Machine-learning estimates, not calculations

Compound; Theory; Remark; Ideal work of separation [J/m2]
cubic Cu3NbSe4(110) covered by cubic K2PtCl6(110); surrogate r2SCAN+rVV10; -; 0.36
Pm-3n V3Si(111) on P63/mmc Ru(0001); surrogate r2SCAN+rVV10; -; 5.06
Pmn21 WTe2(001) on Cmcm VB(010); surrogate r2SCAN+rVV10; -; 1.98
I-4 Ni3P(100) on P63/mmc SrAgP(10-14); surrogate r2SCAN+rVV10; this method failed a lab check: work of separation; 2.04
cubic PbTe(100) covered by orthorhombic Ta5B6(010); surrogate r2SCAN+rVV10; this method failed a lab check: work of separation; 1.42
tetragonal Ti5Te4(110) covered by cubic VN(100); surrogate r2SCAN+rVV10; -; 1.1
Al(001)/SiO2(101) (α-cristobalite type) interface; surrogate r2SCAN+rVV10; this method failed a lab check: a work of adhesion's change between two substrates; 0.2
Fm-3m Ca(111) on P63/mmc NiSb(10-10); surrogate r2SCAN+rVV10; -; 2.1